Estimates for ideal, clean interfaces

[ML-estimated r²SCAN+rVV10] Pnma CaTiO3(100) on F-43m GaSb(110): interfacial work of separation = 0.4 J/m²
[ML-estimated r²SCAN+rVV10] tetragonal V₃B₂ (201) deposited on cubic Ba₂MgWO₆ (110) (remark: this method failed a lab check: work of separation): interfacial work of separation = 1.9 J/m²